Estimates, from a fitted model

For each compound: ML-estimated formation enthalpy per atom [eV/atom]; ML-estimated bulk modulus [GPa]
Zn$_{5}$Si$_{3}$ (#193) | -0.03 79
Gd4Pd1.49Mg0.51 | -0.51 52
W$_{2}$Cs$_{2}$Se$_{7}$ | -0.71 14.3
GdNaRb$_{2}$Cl$_{6}$ | -2.43 21.7
lithium aluminum tetrafluoride | -3.72 77
Sn$_{11}$La$_{3}$ | -0.54 52
Sc$_{5}$Gd$_{3}$ | -0.12 48.5
TlKS$_{2}$ | -0.77 23.7
Ba3Li6N4 | -0.53 48.9
In$_{0.88}$Bi$_{0.12}$ | -0.05 39.9
BaCl$_{2}$O$_{6}$ | -0.89 26.7
La$_{2}$Si$_{5}$ | -0.59 79
Y3Si2 | -0.85 77
CsTe$_{2}$Br$_{5}$ | -0.83 12.4
ScMn$_{1.71}$Mg$_{0.19}$O$_{4}$ | -2.78 169
Ca$_{1.76}$Pr$_{0.0053}$F$_{1.24}$ | -2.57 43.6